Machine-learning estimates, not calculations

[ML-predicted r²SCAN+rVV10] Ni3N(0001)/RuAl2(001) (remark: this method failed a lab check: work of separation): separation work = 4.65 J/m2
[ML-predicted r²SCAN+rVV10] R-3c TeO3(0001) on P3121 GaPO4(0001): separation work = 2.35 J/m2
[ML-predicted r²SCAN+rVV10] Pb(111)/Au(100): separation work = 1.92 J/m2
[ML-predicted r²SCAN+rVV10] Cd(0001) on Ta3N5(110) (pseudobrookite structure) (remark: this method failed its lab check): ideal work of separation (W_sep) = 0.79 J/m2
[ML-predicted r²SCAN+rVV10] Fm-3m Cs2SnCl6(110) on P42/nmc ZrO2(100): separation work = 0.36 J/m2
[ML-predicted r²SCAN+rVV10] In(001)/Nb3Si2(110): separation work = 2.72 J/m2
[ML-predicted r²SCAN+rVV10] Ru5Si3(110)/Sm(0001): separation work = 3.99 J/m2
[ML-predicted r²SCAN+rVV10] Ba2NF(01-12)/rhombohedral Al2O3(0001): separation work = 1.67 J/m2